Estimates from a network trained on simulations for possibly hypothetical materials.

Within ML-r2SCAN+rVV10, HgIn$_2$Se$_2$ in R-3m is found to have a m$_e$* of 0.248 m₀.
GaGe$_2$Bi in I-42d was studied in ML-r2SCAN+rVV10, where its incompressibility equals 54 GPa.
the Mg(0001)/PbTi$_3$O$_7$(001) interface was studied in ML-r2SCAN+rVV10 with HSE06 band edges (remark: this method failed a lab check), where its E$_c$ − E$_F$ at the interface equals 0.46 eV.
One sodium and one tin atom with their lattice sites swapped in NaSn$_2$ in C2/m (charge: 0) was studied in ML-r²SCAN, where its formation energy of a close antisite pair equals 0.59 eV.